# Neural-network predictions for known or invented materials (not simulated directly)

[ML-PBEsol+U] NiWO3F2 [P2_1/m, #11]: static dielectric constant = 11.1
[an ML model of the study of a defect (r²SCAN, against HSE06's band edges)] SrTa2WO6 [Pbcm, #57], K at the Sr position (K_{Sr}) (remark: further charges may be stable): E_f(defect) at EF = (EV + EC)/2 for the most favorable chemical potentials = -0.63 eV
[ML-r²SCAN+U] Zr3V3BiSb2O18 [C2/c, #15]: mh* = 6.8 mₑ
[ML-r²SCAN+rVV10] amorphous Si60Na26B14 oxide (remark: a learned potential made the glass): Young's modulus (Y) = 47.7 GPa
[ML-r²SCAN+rVV10] CsAgGa2Br8 [P-3, #147]: electron band mass = 0.39 mₑ
[ML-r²SCAN+rVV10] Cs5Ca6Mn4I15Br10 [Fd-3m, #227], (100) surface: surface energy σ = 0.26 J/m²
[ML-r²SCAN+rVV10] NaNdS2 [P21/c], (001) surface (remark: 4f levels left out): ionisation energy = 5.15 eV
[ML-r2SCAN] TaSi2–GaAs (110) interface: interfacial energy per unit area (γ_int) = 1.57 J/m²